Crystal & Functional & Remark & Threshold shift [V] \\
\hline
amorphous SiO$_2$/HfO$_2$ gate stack with 75% Ga–25% In oxide dipole layer & ML-r2SCAN meta-GGA & a learned potential made the glass; this method failed a lab check; the HfO2 is largely crystalline & 0.047 \\
amorphous SiO$_2$/HfO$_2$ gate stack with 75% Mo–25% Sn oxide dipole layer & ML-r2SCAN meta-GGA & a learned potential made the glass; this method failed a lab check; the HfO2 is largely crystalline & -0.230 \\
amorphous SiO$_2$/HfO$_2$ gate stack with 50% Ca–50% Mo oxide dipole layer & ML-r2SCAN meta-GGA & a learned potential made the glass; this method failed a lab check; the HfO2 is largely crystalline & -0.518 \\
amorphous SiO$_2$/HfO$_2$ gate stack with 50% Dy–50% Gd oxide dipole layer & ML-r2SCAN meta-GGA & a learned potential made the glass; this method failed a lab check; the HfO2 is largely crystalline & -0.416 \\
amorphous SiO$_2$/HfO$_2$ gate stack with 50% Gd–50% Ho oxide dipole layer & ML-r2SCAN meta-GGA & a learned potential made the glass; this method failed a lab check; the HfO2 is largely crystalline & -0.389 \\
amorphous SiO$_2$/HfO$_2$ gate stack with 50% Ga–50% Sr oxide dipole layer & ML-r2SCAN meta-GGA & a learned potential made the glass; this method failed a lab check; the HfO2 is largely crystalline & -0.619 \\
amorphous SiO$_2$/HfO$_2$ gate stack with 50% Ge–50% V oxide dipole layer & ML-r2SCAN meta-GGA & a learned potential made the glass; this method failed a lab check; the HfO2 is largely crystalline & -0.179 \\
amorphous SiO$_2$/HfO$_2$ gate stack with 50% U–50% Zr oxide dipole layer & ML-r2SCAN meta-GGA & a learned potential made the glass; this method failed a lab check; the HfO2 is largely crystalline & -0.174 \\
amorphous SiO$_2$/HfO$_2$ gate stack with 50% Al–50% In oxide dipole layer & ML-r2SCAN meta-GGA & a learned potential made the glass; this method failed a lab check; the HfO2 is largely crystalline & -0.015 \\
amorphous SiO2/HfO2 with an oxide layer of 75% Gd and 25% Ho & ML-r2SCAN meta-GGA & a learned potential made the glass; this method failed a lab check; the HfO2 is largely crystalline & -0.419 \\
amorphous SiO$_2$/HfO$_2$ gate stack with 75% Tm–25% Ge oxide dipole layer & ML-r2SCAN meta-GGA & a learned potential made the glass; this method failed a lab check; the HfO2 is largely crystalline & -0.220 \\
amorphous SiO2/HfO2 with an oxide layer of Ho & ML-r2SCAN meta-GGA & a learned potential made the glass; this method failed a lab check; the HfO2 is largely crystalline & -0.340 \\
amorphous SiO2/HfO2 with an oxide layer of 75% Lu and 25% Pr & ML-r2SCAN meta-GGA & a learned potential made the glass; this method failed a lab check; the HfO2 is largely crystalline & -0.337 \\
amorphous SiO$_2$/HfO$_2$ gate stack with 75% Ba–25% Cs oxide dipole layer & ML-r2SCAN meta-GGA & a learned potential made the glass; this method failed a lab check; the HfO2 is largely crystalline & -1.566 \\
amorphous SiO$_2$/HfO$_2$ gate stack with 75% Al–25% P oxide dipole layer & ML-r2SCAN meta-GGA & a learned potential made the glass; this method failed a lab check; the HfO2 is largely crystalline & 0.055 \\
amorphous SiO2/HfO2 with an oxide layer of 75% Ba and 25% Mo & ML-r2SCAN meta-GGA & a learned potential made the glass; this method failed a lab check; the HfO2 is largely crystalline & -1.148 \\
amorphous SiO2/HfO2 with an oxide layer of 75% Y and 25% B & ML-r2SCAN meta-GGA & a learned potential made the glass; this method failed a lab check; the HfO2 is largely crystalline & -0.312 \\
amorphous SiO$_2$/HfO$_2$ gate stack with 75% Ag–25% Ca oxide dipole layer & ML-r2SCAN meta-GGA & a learned potential made the glass; this method failed a lab check; the HfO2 is largely crystalline & -0.977 \\
amorphous SiO$_2$/HfO$_2$ gate stack with 75% Ge–25% Sc oxide dipole layer & ML-r2SCAN meta-GGA & a learned potential made the glass; this method failed a lab check; the HfO2 is largely crystalline & -0.074 \\
a-SiO$_2$/a-HfO$_2$ heterostructure with a ternary oxide interlayer of 50 cation% La and 50 cation% Ra at a cation sheet density of 3.6×10¹⁴ cm⁻² & ML-r2SCAN meta-GGA & a learned potential made the glass; this method failed a lab check; the HfO2 is largely crystalline & -0.917 \\
amorphous SiO2/HfO2 with an oxide layer of 75% V and 25% Ca & ML-r2SCAN meta-GGA & a learned potential made the glass; this method failed a lab check; the HfO2 is largely crystalline & -0.361 \\
amorphous SiO2/HfO2 with an oxide layer of 75% Ca and 25% Sc & ML-r2SCAN meta-GGA & a learned potential made the glass; this method failed a lab check; the HfO2 is largely crystalline & -0.694 \\
amorphous SiO2/HfO2 with an oxide layer of Ga & ML-r2SCAN meta-GGA & a learned potential made the glass; this method failed a lab check; the HfO2 is largely crystalline & 0.134 \\
amorphous SiO$_2$/HfO$_2$ gate stack with 75% Li–25% Ag oxide dipole layer & ML-r2SCAN meta-GGA & a learned potential made the glass; this method failed a lab check; the HfO2 is largely crystalline & -1.050 \\